# Learned estimates of DFT results for materials that may not exist (not first-principles results)

At the ML-r²SCAN with hybrid band edges level, amorphous GaPrO3 on GaN (remark: a learned potential made the glass; this method failed a lab check; 4f levels left out) shows an electron barrier of 1.18 eV.
At the ML-r²SCAN with hybrid band edges level, amorphous Sc0.5Ta0.5O1.22N0.52 on GaN (remark: a learned potential made the glass; this method failed a lab check) shows an electron barrier of 0.83 eV.
According to ML-r²SCAN with hybrid band edges, a-Hf2P2O9 on a Si substrate (remark: a learned potential made the glass; this method failed a lab check) has an electron barrier of 2.56 eV.
According to ML-r²SCAN with hybrid band edges, after melting in r²SCAN, a-Al2Zn2O5 on an InGaAs2 substrate (remark: this method failed a lab check) has an electron barrier of 1.64 eV.
According to ML-r²SCAN with hybrid band edges, a-Zr2Nb2O9 on a GaN substrate (remark: a learned potential made the glass; this method failed a lab check) has an electron barrier of 0.93 eV.
According to ML-r²SCAN with hybrid band edges, a-Al0.6Zr0.4O1.7 on a SiGe substrate (remark: a learned potential made the glass; this method failed a lab check) has an electron barrier of 1.94 eV.
According to ML-r²SCAN with hybrid band edges, a-B0.6Si0.4O1.46N0.16 on a Si substrate (remark: a learned potential made the glass; this method failed a lab check) has an electron barrier of 3.35 eV.
At the ML-r²SCAN with hybrid band edges level, a-In0.7Zn0.3O1.35 on an InGaAs2 substrate (remark: a learned potential made the glass; this method failed a lab check) shows an electron barrier of -0.47 eV.
According to ML-r²SCAN with hybrid band edges, a-Be2Y2O5 on an InGaAs2 substrate (remark: a learned potential made the glass; this method failed a lab check) has an electron barrier of 3.15 eV.
According to ML-r²SCAN with hybrid band edges, amorphous Ge1O1.45N0.36 on GaN (remark: a learned potential made the glass; this method failed a lab check) has an electron barrier of 0.71 eV.
At the ML-r²SCAN with hybrid band edges level, a-MgO0.86N0.1 on a SiGe3 substrate (remark: a learned potential made the glass; this method failed a lab check) shows an electron barrier of 1.46 eV.
At the ML-r²SCAN with hybrid band edges level, a-Al0.8Ga0.2O1.5 on an InGaAs2 substrate (remark: a learned potential made the glass; this method failed a lab check) shows an electron barrier of 2.36 eV.
According to ML-r²SCAN with hybrid band edges, a-P0.9Sc0.1O2.4 on a GaAs substrate (remark: a learned potential made the glass; this method failed a lab check) has an electron barrier of 4.19 eV.
At the ML-r²SCAN with hybrid band edges level, amorphous Tm0.8Sm0.2O1.5 on Ge (remark: a learned potential made the glass; this method failed a lab check; 4f levels left out) shows an electron barrier of 2.61 eV.
According to ML-r²SCAN with hybrid band edges, a-Al0.5Zr0.5O1.27N0.32 on a Ge substrate (remark: a learned potential made the glass; this method failed a lab check) has an electron barrier of 1.98 eV.
According to ML-r²SCAN with hybrid band edges, a-Zn0.7Sc0.3O1.15 on a GaN substrate (remark: a learned potential made the glass; this method failed a lab check) has an electron barrier of 0.11 eV.
At the ML-r²SCAN with hybrid band edges level, amorphous Hf0.5Zr0.5O1.45N0.36 on GaN (remark: a learned potential made the glass; this method failed a lab check) shows an electron barrier of 1.01 eV.
According to ML-r²SCAN with hybrid band edges, a-LaO1.29N0.14 on a GaN substrate (remark: a learned potential made the glass; this method failed a lab check) has an electron barrier of 1.16 eV.
At the ML-r²SCAN with hybrid band edges level, a-AlO1.82P0.45 on a ML WS2 substrate (remark: a learned potential made the glass; this method failed a lab check) shows an electron barrier of 2.13 eV.
According to ML-r²SCAN with hybrid band edges, amorphous Rh0.6Nb0.4O1.9 on 4H-SiC (remark: a learned potential made the glass; this method failed a lab check) has an electron barrier of -0.17 eV.
According to ML-r²SCAN with hybrid band edges, a-TiO1.71N0.19 on a Ge substrate (remark: a learned potential made the glass; this method failed a lab check) has an electron barrier of 0.91 eV.
According to ML-r²SCAN with hybrid band edges, a-Sn0.9B0.1O1.42N0.35 on a Si substrate (remark: a learned potential made the glass; this method failed a lab check) has an electron barrier of -0.61 eV.
According to ML-r²SCAN with hybrid band edges, a-Lu0.6Ca0.4O1.3 on a ML WS2 substrate (remark: a learned potential made the glass; this method failed a lab check) has an electron barrier of 3.03 eV.
At the ML-r²SCAN with hybrid band edges level, amorphous Si2Nb2O9 on GaN (remark: a learned potential made the glass; this method failed a lab check) shows an electron barrier of 1.34 eV.